Estimated by a model fitted to DFT

## Sb(01-15) [R-3m] on top of RuAl2(101) [Fddd]
ML-predicted r2SCAN+rVV10 results
remark: this method failed a lab check: work of separation
W_sep: 1.44 J/m^2

## TiGa3(101) [I4/mmm] on top of Al2O3(01-12) [R-3c]
ML-predicted r2SCAN+rVV10 results
remark: this method failed a lab check: work of separation
W_sep: 1.14 J/m^2

## VIr3(111) [Pm-3m] on top of Ru(10-11) [P6_3/mmc]
ML-predicted r2SCAN+rVV10 results
W_sep: 5.97 J/m^2

## Mn2Au(001) [I4/mmm] on top of PbTe(100) [Fm-3m]
ML-predicted r2SCAN+rVV10 results
remark: this method failed a lab check: work of separation
W_sep: 1.74 J/m^2

## I4/mmm VNi3(112) on Im-3m Li(100)
ML-predicted r2SCAN+rVV10 results
W_sep: 2.23 J/m^2

## W(110) on Li2O(110) (antifluorite structure)
ML-predicted r2SCAN+rVV10 results
remark: this method failed a lab check: a work of adhesion's change between two substrates
W_sep: 1.62 J/m^2

## Pt3Te4(0001) [R-3m] on top of GeS(100) [Pnma]
ML-predicted r2SCAN+rVV10 results
remark: this method failed a lab check: work of separation
W_sep: 0.39 J/m^2

## Fm-3m Li2Te(110) on I4/mmm Ca4Sb2O(001)
ML-predicted r2SCAN+rVV10 results
W_sep: 0.39 J/m^2

## Pmmn RuB2(001) on Fm-3m ScSe(100)
ML-predicted r2SCAN+rVV10 results
W_sep: 2.64 J/m^2

## InGaSb2(100) [P-4m2] [zincblende (110)] on top of ZnCl2(010) [Pna2_1]
ML-predicted r2SCAN+rVV10 results
W_sep: 0.54 J/m^2

## ScNiBi(110) [F-43m] on top of Ba2PbO4(001) [I4/mmm]
ML-predicted r2SCAN+rVV10 results
W_sep: 1.96 J/m^2

## Cd(0001) [P6_3/mmc] on top of YIr2(111) [Fd-3m]
ML-predicted r2SCAN+rVV10 results
W_sep: 2.41 J/m^2

## TiN(100) [Fm-3m] on top of SnF3(100) [Fm-3m]
ML-predicted r2SCAN+rVV10 results
remark: this method failed a lab check: work of separation
W_sep: 0.99 J/m^2

## Y2C(0001) [R-3m] on top of ZrO2(111) [Fm-3m]
ML-predicted r2SCAN+rVV10 results
remark: this method failed a lab check: work of separation
W_sep: 2.21 J/m^2

## CrB4(100) [Pnnm] on top of W2B(101) [I4/mcm]
ML-predicted r2SCAN+rVV10 results
W_sep: 5.52 J/m^2

## P63/m Nb3Te4(10-10) on P6/mmm NdGa2(0001)
ML-predicted r2SCAN+rVV10 results
W_sep: 1.8 J/m^2